Estimated by a model fitted to DFT

formula; symmetry; system; theory; remark; result
monoclinic hafnium oxide; -; Fe–N defect pair (Fe(i)–N(O)); surrogate hybrid DFT (HSE06); -; pairing energy (N(O) (q = +4) + Fe(i) (q = +3) → (N(O)-Fe(i)) (q = +7), isolated defects minus complex) -1.89 eV
sapphire (alumina); -; H–Ba defect pair (H(i)–Ba(Al)); ML-estimated hybrid DFT (HSE06); shallow levels aren't counted; (+/0) donor level above the valence band 1.16 eV
4H-silicon carbide; P6_3mc; Co–N defect pair (Co(i)–N(C)); surrogate hybrid DFT (HSE06); shallow levels aren't counted; (+/0) donor level above the valence band 2.31 eV